Calculated results with some random noise added

Task: estimate the approximate HSE06 result for La at a Hf site paired with Zr replacing a Hf atom in monoclinic HfO2 (space group P21/c).
Answer: ε(+1/0) − E_V 0.16 eV